# Values estimated by a neural network for real and hypothetical materials (not calculations)

Q: What does ML-r2SCAN give for SrLi5PuMnO8 (P2_1/c, #14)?
A: The D_calc is 5.27 g cm⁻³.

Q: What does ML-r²SCAN+rVV10 give for Eu2GeH2 (Cmce, #64)?
A: The D_calc is 6.96 g cm⁻³.

Task: estimate the ML-r2SCAN result for Y3PN5 (I4/mcm, #140).
Answer: D_calc 5.40 g cm⁻³

Q: What does ML-r²SCAN+rVV10 give for Sr3Ag2P3 (Cmcm, #63)?
A: The D_calc is 4.89 g cm⁻³.

Q: What does ML-HSE06 give for Rb2Se2O7 (C2/c, #15)?
A: The D_calc is 3.47 g cm⁻³.

Task: estimate the ML-r2SCAN result for Sr2Rh5P (I4mm, #107).
Answer: D_calc 7.81 g cm⁻³

Task: estimate the ML-r2SCAN result for Ca8Pd3Au2 (Cmmm, #65).
Answer: D_calc 4.86 g cm⁻³

Q: What does ML-r2SCAN give for La3Ba4Sb4F2 (I4/mmm, #139)?
A: The D_calc is 5.64 g cm⁻³.

Task: estimate the ML-r2SCAN result for CaIrGa3 (Pm-3m, #221).
Answer: D_calc 8.03 g cm⁻³

Q: What does ML-r2SCAN give for Y3Zr3Al2Pd2 (P6_422, #181)?
A: The D_calc is 5.95 g cm⁻³.

Q: What does ML-r2SCAN give for BaNiF5 (Immm, #71)?
A: The D_calc is 4.72 g cm⁻³.

Task: estimate the ML-r2SCAN result for Yb4Zr3O12 (P-1, #2).
Answer: D_calc 8.02 g cm⁻³

Task: estimate the ML-r2SCAN result for CaAl4AgSn4 (I4/m, #87).
Answer: D_calc 4.90 g cm⁻³

Task: estimate the ML-r2SCAN result for Ba5ZnAgPt3 (P4mm, #99).
Answer: D_calc 7.39 g cm⁻³

Task: estimate the ML-r2SCAN result for LuBiSc2(BO3)4 (P1, #1).
Answer: D_calc 5.30 g cm⁻³

Task: estimate the ML-r²SCAN+U result for MnIn3O6 (C2/c, #15).
Answer: D_calc 6.64 g cm⁻³